1. glassy Ga30Ge34Te36: ML-r2SCAN+D3 (remark: a learned potential made the glass) form. energy -0.15 eV/atom
2. Eu2Ta2O7Cl2 [C2/m]: ML-r2SCAN rigidity modulus 60 GPa
3. La2YErTm2Au2 (11-1) [Cm]: an ML model of the study of adsorption in HSE06 (starting from r2SCAN's structures) energy of sulfur adsorption with the Heyd–Scuseria–Ernzerhof (HSE06) functional -3.83 eV
4. EuGa2Cl8 [P2/c]: ML-r2SCAN+rVV10 rigidity modulus 6.9 GPa
5. Ba2Zr4Ni13Ge10Rh [P-43m], (111) surface: ML-r2SCAN E_surf 1.19 J m⁻²
6. Ca2PtGa [P21/m]: ML-r2SCAN free-carrier plasma frequency 3.81 eV
7. C8H6O4S2W [P-1]: ML-GW (G0W0 from r2SCAN) estimated bandgap energy 3.52 eV
8. ML MoSe2 supported on Ag(100): ML-r2SCAN+rVV10 with HSE06 band edges (remark: this method failed a lab check) electron Schottky barrier 0.53 eV
9. HfCr3As4 [P-3m1]: ML-r2SCAN free-carrier plasma frequency 2.25 eV
10. glassy Hf0.87Al0.13O0.811N0.749: ML-r2SCAN (remark: a learned potential made the glass) DC dielectric constant 23.1
11. Ba3TiO5 [I4/mcm]: ML-r2SCAN bulk modulus B 73 GPa
12. amorphous Si45La33Zr17B5 oxynitride with 20% N: ML-r2SCAN (remark: a learned potential made the glass) DC dielectric constant 15.2